ML estimates for real and hypothetical materials (not simulated directly):

- Cs4BeBi2 [R-3m]: ML-r²SCAN+rVV10 bulk modulus 11.0 GPa